Q: What does ML-r²SCAN+rVV10 give for Ag3RuBr8 (space group C222)?
A: The bulk/shear modulus ratio is 2.76.

Q: What does ML-r2SCAN give for ScRuGe (space group P-62m)?
A: The bulk/shear modulus ratio is 1.79.

Task: estimate the ML-r²SCAN+U result for NiScCrO4 (space group Imma).
Answer: bulk/shear modulus ratio 2.59

Q: What does ML-r2SCAN give for InFe2Co3P6 (space group Imm2)?
A: The bulk/shear modulus ratio is 1.62.

Task: estimate the ML-r2SCAN result for Al3Ge5W10Au2 (space group P2_1/m).
Answer: bulk/shear modulus ratio 2.28

Task: estimate the ML-r2SCAN result for ZrNiCuAl (space group Amm2).
Answer: bulk/shear modulus ratio 2.19

Q: What does ML-r2SCAN give for Zr2NiIr3Si4 (space group P-4m2)?
A: The bulk/shear modulus ratio is 3.52.

Task: estimate the ML-r2SCAN result for TaCu2W2 (space group Cmcm).
Answer: bulk/shear modulus ratio 2.52

Q: What does ML-r2SCAN give for AgSbSe (space group Pmn2_1)?
A: The bulk/shear modulus ratio is 4.27.

Q: What does ML-r2SCAN give for ScIrPt2 (space group P4/mmm)?
A: The bulk/shear modulus ratio is 1.87.

Q: What does ML-r2SCAN give for Mg3PS4I (space group P6_3mc)?
A: The bulk/shear modulus ratio is 1.83.

Q: What does ML-r2SCAN give for Hf2CrSn6Te3S24 (space group Pc)?
A: The bulk/shear modulus ratio is 1.57.